Rough figures, taken from calculations and perturbed at random.

According to approximate r2SCAN, the segregation energy relative to bulk silicon for Si₀.₅Ge₀.₅ on (111) Si with Bi substitution for either Ge or Si at the interface (1.95·10¹⁴ at./cm²) (remark: the alloy is an ordered stand-in) equals about 0.03 eV.
When interstitial hydrogen at the interface of silicon grown on (001)-oriented Si₀.₇₅Ge₀.₂₅ (0.83·10¹⁴ at./cm²) (remark: the alloy is an ordered stand-in) is treated with approximate r2SCAN, the segregation energy relative to bulk silicon is -0.01 eV.
We report the approximate r2SCAN segregation energy relative to bulk silicon for an interstitial bromine impurity at the film-substrate interface of Si₀.₇₅Ge₀.₂₅ on Si(110) (0.6·10¹⁴ at./cm²) (remark: another sort of site lies lower; the alloy is an ordered stand-in) as about -0.16 eV.
[approximate r2SCAN] The segregation energy relative to bulk germanium for an interstitial hydrogen impurity at the film-substrate interface of GaAs on Ge(001) (1.55·10¹⁴ at./cm²) (remark: another sort of site lies lower) is about -0.1 eV.
We report the approximate r2SCAN segregation energy relative to bulk germanium for the Ge/Si(111) heterojunction with Bi on an interfacial Ge or Si site (1.95·10¹⁴ at./cm²) as about -0.26 eV.
As for Mn in place of Ga or In at the interface of In0.25Ga0.75N on GaN(0001) (2.85×10¹⁴ per cm²) (remark: a nearly equal site gives another shift), the interfacial segregation energy relative to bulk GaN with approximate r2SCAN comes out at about -0.1 eV.
Using approximate r2SCAN, we find that the interfacial segregation energy relative to bulk Si₀.₅Ge₀.₅ for substitutional Sn on Ge or Si sites at the Si₀.₅Ge₀.₅/Ge(001) interface (1.55·10¹⁴ at./cm²) (remark: the alloy is an ordered stand-in) is -0.03 eV.
For substitutional Si on the Al or In site at the In₀.₅Al₀.₅As/InP(001) heterointerface (0.72·10¹⁴ at./cm²), the interfacial segregation energy relative to bulk In₀.₅Al₀.₅As expected from approximate r2SCAN is about -0.23 eV.
This section concerns Al in place of Ge or Si at the interface of Si0.5Ge0.5 on Ge(001) (0.78×10¹⁴ per cm²) (remark: the alloy is an ordered stand-in), whose segregation energy relative to bulk germanium in approximate r2SCAN is 0.0 eV.
Method: approximate r2SCAN; property: segregation energy relative to bulk silicon; structure: interstitial Na at the Ge/Si(110) interface (0.8·10¹⁴ at./cm²); value: about -0.5 eV.
Estimated interfacial segregation energy relative to bulk AlAs for the copper interstitial at the interface between AlAs and the GaAs(001) substrate (1.56·10¹⁴ at./cm²) (approximate HSE06): 0.00 eV.
The approximate r2SCAN prediction for the interfacial segregation energy relative to bulk AlN of P in place of N at the interface of AlN on GaN(0001) (0.71×10¹⁴ per cm²) is -1.37 eV.
